| Crystal | Symmetry | Theory | K0 [GPa] |
|---|---|---|---|
| Sc₂InSe | P6₃/mmc | ML-r2SCAN+rVV10 | 75 |
| Be₂Si₂SbAs₃ | Pc | ML-r2SCAN+rVV10 | 80 |
| BiSbSe | Pnma | ML-r2SCAN+rVV10 | 30.4 |
| Zr₂RhPtWTi₂ | R3m | ML-r2SCAN+rVV10 | 187 |